Output of a DFT surrogate for possibly hypothetical materials:

Calculations on the junction between BiScO$_{3}$ and NaTaO$_{3}$, coherently strained to (001)-oriented KTaO$_{3}$ with an ML model of a dielectric-dependent hybrid with spin–orbit coupling (remark: this method failed a lab check) yield a band offset VBM(first layer) − VBM(second layer) of 0.83 eV. Calculations on R$\bar{3}$ CaSnF$_{6}$(01$\bar{1}$2) deposited on Fddd SrN$_{6}$(001) with ML-r2SCAN+rVV10 with HSE06 band edges yield a band offset VBM(film) − VBM(substrate) of -3.92 eV.